Machine-learning estimates, not calculations

estimated DFT-HSE06 predicts that C migration by the interstitial mechanism in Si2N2O [Cmc21] (orthorhombic, charge +4) has a migration barrier of 1.76 eV.

ML-estimated DFT-HSE06 gives diffusion of interstitial As in β-Si3N4 (neutral charge state) a migration barrier of 0.27 eV.

estimated DFT-r2SCAN predicts that diffusion of interstitial Ar in zircon-type HfSiO4 (2- charge state) has a migration barrier of 0.56 eV.

surrogate DFT-r2SCAN predicts that diffusion of interstitial Fe in GaAs (3+ charge state) has a migration barrier of 0.88 eV.

surrogate DFT-r2SCAN gives vacancy-mediated Ca diffusion on the Sc sublattice in bixbyite Sc2O3 (4- charge state) a migration barrier of 2.52 eV.

ML-DFT-HSE06 gives vacancy-mediated Mo diffusion on the Ga sublattice in β-Ga2O3 (neutral charge state) a migration barrier of 2.87 eV.

ML-DFT-r2SCAN predicts that vacancy-mediated S diffusion on the C sublattice in 4H-SiC (neutral charge state) has a migration barrier of 3.83 eV.

surrogate DFT-HSE06 gives vacancy-mediated Ge diffusion on the Zn sublattice in ZnTe (2- charge state) a migration barrier of 1.58 eV.

ML-predicted DFT-r2SCAN predicts that Ga migration by the vacancy mechanism in ZrO2 [P42/nmc] (tetragonal, on Zr's site, paired with a vacancy of Zr, charge -5) has a migration barrier of 2.5 eV.

ML-DFT-r2SCAN predicts that diffusion of interstitial Al in Si (1- charge state) has a migration barrier of 0.97 eV.

ML-DFT-r2SCAN gives Ti migration by the interstitial mechanism in ZnO [P63mc] (wurtzite, charge +2) a migration barrier of 1.13 eV.

ML-estimated DFT-r2SCAN predicts that diffusion of interstitial Cr in diamond-cubic C (2+ charge state) has a migration barrier of 2.33 eV.

ML-estimated DFT-r2SCAN gives diffusion of interstitial Si in fluorite-type CaF2 (4+ charge state) a migration barrier of 2.37 eV.

surrogate DFT-r2SCAN predicts that diffusion of interstitial Zn in tetragonal SrTiO3 (3+ charge state) has a migration barrier of 1.4 eV.

ML-DFT-HSE06 predicts that diffusion of interstitial Ar in bixbyite Y2O3 (neutral charge state) has a migration barrier of 1.33 eV.

ML-DFT-r2SCAN gives diffusion of interstitial N in monoclinic HfO2 (3+ charge state) a migration barrier of 1.86 eV.